About these data: all values are estimated by a machine-learned model of the named method and are neither calculated nor measured. Some random noise has been added.

For the neutral binding energy (referenced to the two isolated neutral defects, positive if pairing is favoured) of the 1NN complex of an interstitial Zn atom with an interstitial Zr atom in germanium, estimated HSE06 yields 1.0 eV.
When Ru(0001) bonded to C-ended W2C(110) (ζ-Fe2N structure) with Al at 1/2 monolayer coverage in between (remark: not checked against measurements) is treated with estimated r2SCAN, the work of separation (relaxed separated slabs minus the joined interface, per unit area, with the impurity on its preferred side) is 3.01 J/m2.
The work of separation after relaxation obtained with estimated r2SCAN+rVV10 for Au(111) bonded to AlF3(01-12) (rhombohedral trifluoride structure) with S at an areal density of 4.9 nm^-2 in between (remark: this method failed a lab check: a work of adhesion's change between two substrates) is 0.41 J/m2.
When the Pt2Ge/Si(001) interface with an extra Li atom between lattice sites (remark: an idealized interface) is treated with estimated r2SCAN, the interface segregation energy is -1.4 eV.
The value we adopt for the estimated HSE06 pair binding energy (energy of the isolated neutral defects minus that of the neutral pair) of an interstitial C atom and the Nb-on-Sr substitution in adjacent positions in the SrTiO3 (I4/mcm) lattice is 4.5 eV.
Note on a defect pair in LaAlO3 (R-3c) with the Nb-on-Al substitution next to a single S interstitial (remark: all defects neutral): defect-pair binding energy with estimated HSE06 is 4.4 eV.
